A fitted model's guesses for possibly hypothetical materials:

With ML-r2SCAN, we obtain for CaCu2Sb2 (Pnma) an interband ε2 (1.25 eV) of 11.6.